Q: What does ML-r2SCAN+U give for lithium cobalt vanadium oxide (LiCo2V5O15) in Pc?
A: The bulk modulus is 66 GPa.

Q: What does ML-r²SCAN give for zirconium titanium nitride (Zr2TiN3) in P-3m1?
A: The bulk modulus is 269 GPa.

Task: estimate the ML-r²SCAN result for Hf22V9Te5As6C18 in P2_1/m.
Answer: bulk modulus 140 GPa

Q: What does ML-r2SCAN+rVV10 give for Nb2WSeS5 in P4/mmm?
A: The bulk modulus is 52 GPa.

Task: estimate the ML-r²SCAN result for chromium cobalt nickel germanide (Cr4Co7NiGe4) in P-3.
Answer: bulk modulus 193 GPa

Q: What does ML-r²SCAN give for Sc3Au3Ge2Si in P-62m?
A: The bulk modulus is 119 GPa.

Q: What does ML-r²SCAN give for Zr3FePd9Pt3Au5 in Pccm?
A: The bulk modulus is 185 GPa.

Task: estimate the ML-r²SCAN result for tungsten cobalt silicide (W6Co6Si) in R-3m.
Answer: bulk modulus 302 GPa